Surrogate-model predictions

1. P4/nmm SnO(001) on Pm-3m KHgF3(110): ML-estimated r²SCAN+rVV10 ideal work of separation 1.1 J m⁻²
2. Pnnm InS(100) on P4/nmm ThOSe(001): ML-estimated r²SCAN+rVV10 ideal work of separation 0.4 J m⁻²
3. film of P63/mmc NbSe2 (0001) on 6H SiC (0001)B: ML-estimated r²SCAN+rVV10 (remark: this method failed a lab check: work of separation) ideal work of separation 1.1 J m⁻²
4. film of Im-3m Ta (110) on Pm-3m BaNbO3 (100): ML-estimated r²SCAN+rVV10 ideal work of separation 2.9 J m⁻²
5. film of Cmcm TaB (010) on I-43d Sc4C3 (100): ML-estimated r²SCAN+rVV10 (remark: this method failed a lab check: work of separation) ideal work of separation 4.4 J m⁻²
6. Rh (001) deposited on NiGe (111): ML-estimated r²SCAN+rVV10 (remark: this method has passed no lab check, and failed one on pairs that react) ideal work of separation 4.3 J m⁻²
7. film of Pm-3m ZrRh3 (100) on I4/mmm Pt2Si (112): ML-estimated r²SCAN+rVV10 ideal work of separation 4.1 J m⁻²
8. film of Fm-3m LuS (100) on Pm-3m PdCu3 (100): ML-estimated r²SCAN+rVV10 ideal work of separation 2.7 J m⁻²
9. Fddd TiSi2(001) on F-43m NiMnSb(111): ML-estimated r²SCAN+rVV10 ideal work of separation 3 J m⁻²
10. Pb(001) on BaO-ended BaSnO3(001) (cubic perovskite structure): ML-estimated r²SCAN+rVV10 (remark: this method failed a lab check: a work of adhesion's change between two substrates) ideal work of separation 0.5 J m⁻²
11. film of Pm-3m FeRh (110) on P63mc CuI (11-20): ML-estimated r²SCAN+rVV10 (remark: this method failed a lab check: work of separation) ideal work of separation 1.2 J m⁻²
12. Cmcm Zr3AlN(001) on I-42m Zr3GeO8(101): ML-estimated r²SCAN+rVV10 (remark: this method failed a lab check: work of separation) ideal work of separation 2.9 J m⁻²